Surrogate-model predictions

crystal  space group  system  theory  result
rutile SnO2  P42/mnm  interstitial Sn atom immediately neighbouring one Na atom in place of a host Sn atom  ML-HSE06  neutral binding energy 8.19 eV
4H-SiC  P63mc  complex of Ag replacing a C atom and substitutional Al on the Si sublattice  ML-predicted HSE06  reaction energy gain for Ag_C(+2) + Al_Si(0) → Ag_C–Al_Si(+2) 1.6 eV
bulk 2H-WS2  -  complex of molybdenum at a tungsten site and a lithium interstitial  ML-predicted HSE06  charge-neutral pair binding energy -0.12 eV
A-La2O3  -  Zn substituting for La adjacent to a single O interstitial  estimated HSE06  binding energy for Zn_La(0) + O_i(0) → Zn_La–O_i(0) 0.53 eV
bixbyite In2O3  Ia-3  P_O-S_O complex  ML-predicted HSE06  binding energy with the Fermi level at mid-gap 0.1 eV
silicon  -  vacancy on the Si sublattice immediately neighbouring one Mn atom in an interstitial position  ML-HSE06  fixed-charge binding energy for v_Si(-1) + Mn_i(0) → v_Si–Mn_i(-1) 2.93 eV
orthorhombic Si2N2O  -  F at a site normally held by O paired with one Sr atom in place of a host Si atom at nearest-neighbour distance  estimated HSE06  binding energy of the complex formed via F_O(+1) + Sr_Si(-1) → F_O–Sr_Si(0) 2.61 eV
quartz-type GeO2  -  extra, interstitial C atom beside S substituting for O  ML-predicted HSE06  binding energy, neutral complex from neutral partners 0.82 eV
wurtzite AlN  P63mc  first-neighbour pair formed by a single Al vacancy and an empty Al lattice site  ML-estimated HSE06  neutral binding energy 0.84 eV
zircon-type ZrSiO4  -  first-neighbour pair formed by As substituting for O and Re substituting for Zr  ML-predicted HSE06  binding energy of the +4 complex -0.25 eV
alpha-GaN  -  nearest-neighbor pair of Te replacing a N atom and Fe on the Ga site  ML-HSE06  charge-neutral pair binding energy 1.55 eV
α-Al2O3  R-3c  F on O's site next to interstitial O  surrogate HSE06  equilibrium binding energy at the valence band's top -0.31 eV